Surrogate-model predictions for materials that may not exist (not first-principles results).

Calculations on RhPu4S3 (Cmmm, No. 65) with ML-DFT-r2SCAN yield an interband part of Im ε(ω) at a photon energy of 3 eV of 9.

With ML-DFT-r2SCAN, we obtain for TiSr (P-6m2, No. 187) an interband part of Im ε(ω) at a photon energy of 3 eV of 7.4.